# Properties predicted by machine learning for materials that may not exist (not simulated directly)

compound & space group & system & theory & remark & result \\
\hline
Al$_{15}$Rh$_{7}$Ti$_{8}$(100) & Imm2, orthorhombic & - & ML-r2SCAN & - & surface energy 2.0 J/m2 \\
Ga$_{2}$Pt$_{4}$HfY & P$\bar{6}$m2, hexagonal & - & ML-r2SCAN & - & plasma frequency 4.6 eV \\
CdAg$_{2}$SiSe$_{2}$Te$_{2}$ & C2, monoclinic & silver vacancy hopping, ion charge: 1, path: the easiest & ML-r2SCAN on a learned potential's paths & - & migration barrier 0.4 eV \\
Al2Cr4CoIr2 & I4/mmm & - & ML-r2SCAN & - & shear modulus 105 GPa \\
Fm-3m LaSe(100) on Pnma PbCl2(100) & - & - & ML-r2SCAN+rVV10 with HSE06 band edges & this method failed a lab check & electron barrier 0.5 eV \\
amorphous Si96Au4 oxide & - & - & ML-r2SCAN with HSE06's shift & a learned potential made the glass; this method failed a lab check & predicted Tauc gap 6.4 eV \\
a-Ti$_{0.8}$Nd$_{0.2}$O$_{1.9}$ on top of 4H-SiC & - & - & ML-r2SCAN with hybrid band edges & a learned potential made the glass; this method failed a lab check; 4f levels left out & electron barrier -0.4 eV \\
Pt$_{5}$RuHf$_{2}$(041) & Pbam, orthorhombic & - & ML-r2SCAN & - & adsorption energy of H by r2SCAN -0.9 eV \\
TlLiFr$_{2}$Cl$_{6}$ & Fm$\bar{3}$m, cubic & - & ML-r2SCAN+rVV10 & - & mean electron effective mass 0.5 m_e \\
amorphous As oxynitride with 12% N & - & - & ML-HSE06 & a learned potential made the glass & predicted gap with tail states 3.6 eV \\
Be$_{8}$Ge$_{8}$As$_{3}$P$_{12}$N & C2, monoclinic & temperature: 300 & ML-r2SCAN & - & mean lattice thermal conductivity with one isotope of each element at 300 K by the Boltzmann equation in r2SCAN 44 W/(m K) \\
La(001) on NaTaO3(120) (orthorhombic perovskite structure) & - & - & ML-r2SCAN+rVV10 & this method failed a lab check & work of separation 1.7 J/m² \\